# Surrogate-model predictions for known or invented materials (not calculations)

With ML-HSE06 + SOC, we obtain for the junction between Hg0.6875Mg0.3125S and In0.1875Ga0.8125As0.8125Sb0.1875, (001) orientation, at the in-plane lattice constant of InP (remark: this method failed a lab check) a conduction band offset ΔEc (positive if lower in Hg0.6875Mg0.3125S) of 0.42 eV.
With ML-r2SCAN meta-GGA, we obtain for PbSi9O20 [I-4] a hole effective mass mh* of 14.0 m_e.
Calculations on the (110) surface plane of rubidium metazirconate (Rb2ZrO3) [Cmcm, no. 63] with ML-r2SCAN+rVV10 yield a surface energy σ of 0.55 J/m^2.
Calculations on the (121) surface plane of HfIrPd intermetallic [Imma, no. 74] with ML-r2SCAN meta-GGA yield an Ead of C using r²SCAN of 1.55 eV.
With ML-HSE06 on a learned potential's paths, we obtain for Li vacancy migration in lithium indium tin phosphide (LiInSn2P4) [I-4, no. 82] (ion charge: 3, path: the easiest) an activation barrier for hopping of 1.30 eV.
With ML-r2SCAN meta-GGA, we obtain for the GaAs(001)/CoAl interface an interfacial energy γ of 1.45 J/m^2.
Calculations on Ba8PdLi2Zn intermetallic [C2/m, no. 12] with ML-r2SCAN meta-GGA yield a predicted energy gap of 0.00 eV.
With ML-r2SCAN meta-GGA, we obtain for an InNbO2F(001) slab [P4mm, no. 99] a WF of 3.87 eV.